Machine-learning estimates, not calculations

Compound & Symmetry & System & Theory & Remark & Result \\
\hline
wurtzite GaN & P63mc & nearest-neighbour pair of a single Be interstitial and W at a site normally held by Ga & ML-predicted HSE06 & shallow levels aren't counted & position of the +4/+3 level above the VBM 0.99 eV \\
polar orthorhombic HfO2 & - & Ag on Hf's site next to Zr on Hf's site & ML-predicted HSE06 & - & pair binding energy at total charge 0 0.06 eV \\
monoclinic ZrO2 & P21/c & first-neighbour pair formed by Ge occupying one Zr site and an extra N atom between lattice sites & ML-estimated HSE06 & - & fixed-charge binding energy (q = -2) 0.74 eV \\
4H-SiC & P63mc & Bi at a site normally held by C immediately neighbouring a single Be atom replacing Si & surrogate HSE06 & - & binding energy of the pair in charge state +1 3.13 eV \\